Machine-learning estimates, not calculations

[surrogate r2SCAN] SiC [F-43m], interstitially diffusing Zn in the 0 charge state, 3C: kinetic barrier to long-range diffusion = 1.55 eV
[surrogate r2SCAN] zinc-blende ZnTe, Sc_i carrying total charge +1: long-range migration barrier = 1.22 eV
[surrogate r2SCAN] Hf0.5Zr0.5O2 in hafnia's polar orthorhombic form, with Hf and Zr in alternate (001) planes, interstitially diffusing N with charge -1: long-range migration barrier = 0.91 eV
[ML-r2SCAN] rhombohedral LiTaO3, interstitially diffusing Ge, q = +2: migration barrier = 1.37 eV
[ML-predicted r2SCAN] zinc-blende InP, interstitial K atom [+1]: migration energy = 1.17 eV
[estimated r2SCAN] hafnon, HfSiO4, interstitial Bi in the +1 charge state: migration barrier = 0.46 eV
[ML-predicted r2SCAN] polar orthorhombic HfO2, vacancy-mediated Ni_Hf (V_Hf partner) in the +2 charge state: migration barrier = 3.01 eV
[estimated r2SCAN] Al2O3, Br in interstitial configuration in the +3 charge state, θ-phase: migration enthalpy = 1.01 eV
[ML-estimated r2SCAN] diamond, Be_i(+2): migration barrier = 1.25 eV
[ML-predicted r2SCAN] zinc-blende CdTe, substitutional F on the Te sublattice diffusing with a Te vacancy carrying total charge +1: rate-limiting migration barrier = 1.63 eV
[estimated r2SCAN] Sc2O3 [Ia-3], Fe on interstitial sites carrying total charge +2, bixbyite: migration enthalpy = 1.5 eV
[estimated r2SCAN] ZnSe [F-43m], W migration by the vacancy mechanism, zinc-blende, on Zn's site, paired with a vacancy of Zn, charge -1: migration barrier = 1.84 eV
[ML-predicted HSE06] GeO2 [P42/mnm], Mn(i) in charge state +3, rutile: migration barrier = 0.84 eV
[ML-predicted HSE06] Ga2O3 [C2/m], Pd(i), q = +1, β-phase: migration energy = 0.23 eV
[ML-HSE06] SiO2 [P3221], mobile interstitial Lu in the +1 charge state, α-quartz: activation energy for migration = 0.69 eV
[ML-HSE06] Cu2O [Pn-3m], Co interstitial in charge state +1, cuprite: rate-limiting migration barrier = 0.61 eV
[ML-HSE06] rutile SnO2, S atom at an interstitial site in charge state 0: migration barrier = 0.75 eV
[estimated HSE06] germanium, Ta atom at an interstitial site in the +2 charge state: migration enthalpy = 1.73 eV
[ML-predicted r2SCAN] ZrN, substitutional Y on the Zr sublattice diffusing with a Zr vacancy, rock-salt: migration barrier = 3.92 eV
[ML-HSE06] ZrSiO4 [I41/amd], Fe in interstitial configuration carrying total charge +1, zircon-type: long-range migration barrier = 0.43 eV
[ML-estimated HSE06] GaSb [F-43m], W migration by the vacancy mechanism, zinc-blende, on Ga's site, paired with a vacancy of Ga, charge +2: migration barrier = 1.98 eV
[ML-predicted r2SCAN] TiO2 [I41/amd], Ru in interstitial configuration carrying total charge 0, anatase: migration enthalpy = 1.5 eV
[surrogate r2SCAN] NiSi [Pnma], Mo hopping via vacancies, orthorhombic, on Si's site, paired with a vacancy of Si: migration barrier = 1.86 eV
[ML-r2SCAN] tetragonal SrTiO3, F atom at an interstitial site with charge -1: migration barrier = 0.92 eV
[surrogate HSE06] Y2O3 [Ia-3], K_Y with a neighbouring V_Y carrying total charge -5, bixbyite: migration barrier = 2.5 eV
[surrogate r2SCAN] CaF2 [Fm-3m], Ga(i)^-1, fluorite-type: long-range migration barrier = 0.76 eV
[ML-estimated r2SCAN] monoclinic ZrO2, Ca_Zr + V_Zr complex, q = -6: rate-limiting migration barrier = 2.52 eV
[ML-predicted HSE06] AlN, diffusing Mn interstitials in the +3 charge state, wurtzite: migration enthalpy = 2.03 eV
[ML-HSE06] ZnS, +3 state of mobile interstitial Ta, zinc-blende: long-range migration barrier = 1.34 eV
[estimated r2SCAN] Si3N4 [P63/m], Sn in interstitial configuration, q = +1, β-phase: migration enthalpy = 0.18 eV
[ML-estimated r2SCAN] TiN [Fm-3m], Zr on N moving with a neighbouring V_N, rock-salt: rate-limiting migration barrier = 3.76 eV
[ML-predicted HSE06] BeO [P63mc], Cu migration by the interstitial mechanism, wurtzite, charge -1: activation energy for migration = 0.66 eV